Estimates for ideal, clean interfaces

* Ca3BiN (110) on top of AlGaAs2 (112) [zincblende (110)]: ML-predicted r2SCAN+rVV10 work per unit area to separate the interface into two free surfaces 0.81 J m⁻²
* fcc Co (111) on top of InAs (111)A: ML-predicted r2SCAN+rVV10 (remark: this method failed a lab check: work of separation) work per unit area to separate the interface into two free surfaces 2.28 J m⁻²
* MoB2 (01-12) on top of Nb3Ge (110): ML-predicted r2SCAN+rVV10 work per unit area to separate the interface into two free surfaces 4.69 J m⁻²
* Im-3m Cs(100) on P63mc BeO(10-10): ML-predicted r2SCAN+rVV10 (remark: this method failed a lab check: work of separation) work per unit area to separate the interface into two free surfaces 0.46 J m⁻²
* F-43m ScPtSb(110) on Pnnm CaCl2(110): ML-predicted r2SCAN+rVV10 work per unit area to separate the interface into two free surfaces 0.5 J m⁻²
* TiRe (100) on top of BPO4 (100): ML-predicted r2SCAN+rVV10 (remark: this method failed a lab check: work of separation) work per unit area to separate the interface into two free surfaces 1.06 J m⁻²
* Pt3Ge (101) on top of Mo5Si3 (101): ML-predicted r2SCAN+rVV10 work per unit area to separate the interface into two free surfaces 3.91 J m⁻²
* Ti5Si3 (0001) on top of As (0001): ML-predicted r2SCAN+rVV10 work per unit area to separate the interface into two free surfaces 2.33 J m⁻²
* C2/m Ni3Sn4(100) on I41md NbAs(103): ML-predicted r2SCAN+rVV10 work per unit area to separate the interface into two free surfaces 2.19 J m⁻²
* ZnSe2 (100) on top of LaCuO2 (01-12): ML-predicted r2SCAN+rVV10 work per unit area to separate the interface into two free surfaces 0.49 J m⁻²
* TaN-terminated ε-Fe2N-structured Ta2N (11−21) covered by AgMg (110): ML-predicted r2SCAN+rVV10 (remark: this method has passed no lab check, and failed one on pairs that react) reversible work per unit area to separate the interface into two free surfaces 2.31 J m⁻²
* AuZn (100) on top of CaI2 (0001): ML-predicted r2SCAN+rVV10 (remark: this method failed a lab check: work of separation) work per unit area to separate the interface into two free surfaces 0.25 J m⁻²
* TaN-terminated ε-Fe2N-structured Ta2N (−12−11) covered by Al (111): ML-predicted r2SCAN+rVV10 (remark: this method has passed no lab check, and failed one on pairs that react) reversible work per unit area to separate the interface into two free surfaces 3.03 J m⁻²
* Sc3InN (110) on top of NiAs (10-10): ML-predicted r2SCAN+rVV10 work per unit area to separate the interface into two free surfaces 2.82 J m⁻²
* anti-CdI2-structured Ta2C (01−12) covered by Ni (111): ML-predicted r2SCAN+rVV10 (remark: this method has passed no lab check, and failed one on pairs that react) reversible work per unit area to separate the interface into two free surfaces 4.18 J m⁻²
* TaN-terminated TaN (10−11) (tungsten carbide type) covered by Ni (001): ML-predicted r2SCAN+rVV10 (remark: this method has passed no lab check, and failed one on pairs that react) reversible work per unit area to separate the interface into two free surfaces 4.07 J m⁻²
* Cmcm ZrSi(010) on I-42m Ag2ZnSnS4(103): ML-predicted r2SCAN+rVV10 (remark: this method failed a lab check: work of separation) work per unit area to separate the interface into two free surfaces 1.49 J m⁻²
* TaSb2 (10-1) on top of NbTe2 (20-1): ML-predicted r2SCAN+rVV10 work per unit area to separate the interface into two free surfaces 0.52 J m⁻²
* SrPd2 (111) on top of LaFeO3 (110): ML-predicted r2SCAN+rVV10 (remark: this method failed a lab check: work of separation) work per unit area to separate the interface into two free surfaces 1.93 J m⁻²
* Pm-3m VIr3(110) on Cc Cu2GeSe3(010): ML-predicted r2SCAN+rVV10 (remark: this method failed a lab check: work of separation) work per unit area to separate the interface into two free surfaces 3.15 J m⁻²
* Ca3SiO (100) on top of Ca3AsN (100): ML-predicted r2SCAN+rVV10 work per unit area to separate the interface into two free surfaces 2.07 J m⁻²
* TaIr3 (111) on top of Au (100): ML-predicted r2SCAN+rVV10 work per unit area to separate the interface into two free surfaces 3.36 J m⁻²
* MoSe2 (0001) on top of Sb2Te3 (0001): ML-predicted r2SCAN+rVV10 work per unit area to separate the interface into two free surfaces 0.28 J m⁻²
* TiGa3 (001) on top of HfSiO4 (101): ML-predicted r2SCAN+rVV10 (remark: this method failed a lab check: work of separation) work per unit area to separate the interface into two free surfaces 1.55 J m⁻²